Estimates from a network trained on simulations for possibly hypothetical materials

CaAl2S5 in Pmmn
functional: ML-PBEsol+U
strongest infrared line's intensity: 690 km/mol

MgFeNb4O12 in Cmmm
functional: ML-r²SCAN+U and HSE06
strongest infrared line's intensity: 5138 km/mol

cubic InBiS in P213
functional: ML-r2SCAN
strongest infrared line's intensity: 632 km/mol

monoclinic Ho4Cd6Te9Se3 in P21/m
functional: ML-r²SCAN+rVV10 and r²SCAN
strongest infrared line's intensity: 619 km/mol

V2InNiSbCl6F6 in P3
functional: ML-r²SCAN+U+rVV10 and HSE06
strongest infrared line's intensity: 1232 km/mol

triclinic Fe5Co2O12 in P1
functional: ML-r²SCAN+U and HSE06
strongest infrared line's intensity: 2852 km/mol

trigonal Pd2O(SO4) in P-3m1
functional: ML-r²SCAN+rVV10 and HSE06
strongest infrared line's intensity: 2556 km/mol

orthorhombic NaTi(HPO3)2 in Cmc21
functional: ML-r²SCAN+U and HSE06
strongest infrared line's intensity: 1607 km/mol

triclinic Mn2V5Sb4Pd2O18 in P-1
functional: ML-r²SCAN+U and HSE06
strongest infrared line's intensity: 4094 km/mol

orthorhombic Ca6Li(CN2)2N3 in P21212
functional: ML-r²SCAN and PBEsol+U
strongest infrared line's intensity: 2821 km/mol

Sr3ZnS4 in Cmmm
functional: ML-r²SCAN+rVV10 and r²SCAN
strongest infrared line's intensity: 646 km/mol

monoclinic NbSbO5 in C2/c
functional: ML-r2SCAN
strongest infrared line's intensity: 2610 km/mol